formula & symmetry & method & interband ε$_{2}$ at 3 eV \\
\hline
tetragonal Ni1 Rh1 Ta1 Zn1 & I$\bar{4}$m2 & ML-DFT (r2SCAN) & 20.6 \\
hexagonal P1 Pd6 Sb2 & P$\bar{6}$2m & ML-DFT (r2SCAN) & 10.5 \\
orthorhombic Au1 Cu2 Mo1 & Pmmn & ML-DFT (r2SCAN) & 18.1 \\
orthorhombic As2 Ir15 Sc6 Si3 Sn4 & Cmce & ML-DFT (r2SCAN) & 16.3 \\